Calculated results with some random noise added

## HfO2 in Pca21, Ti on Hf's site next to a vacancy of Hf
approximate HSE06 results
remark: the host may rearrange around Ti_Hf–v_Hf(0); Ti_Hf–v_Hf can rearrange into a lower defect; v_Hf(0) can rearrange into a lower defect; the host may rearrange around v_Hf(0); v_Hf can rearrange into a lower defect
charge-neutral pair binding energy: 0.5 eV

## 4H-carborundum, Cl substitutional on C next to a vanadium substitutional on Si
approximate HSE06 results
binding energy (positive if they attract) (Cl_C(+1) + vanadium_Si(-1) → Cl_C–vanadium_Si(0)): 0.75 eV